Neural-network predictions (not simulated directly).

[ML-r2SCAN+rVV10] non-crystalline aluminum silicon oxynitride (Si/(Al+Si) = 0.15, N/(N+O) = 0.14) (remark: a learned potential made the glass): E = 161 GPa
[ML-r2SCAN+rVV10] non-crystalline Si₀.₇₁Mg₀.₂₉O₁.₇₁ (remark: a learned potential made the glass): E = 77 GPa
[ML-r2SCAN+rVV10] non-crystalline Nb₀.₁₃B₀.₆₂N₀.₂₅ (3.109 g/cc) (remark: a learned potential made the glass): E = 518 GPa
[ML-r2SCAN+rVV10] non-crystalline Ge₀.₅₂Sb₀.₁₆Se₀.₃₂ (remark: a learned potential made the glass): E = 41 GPa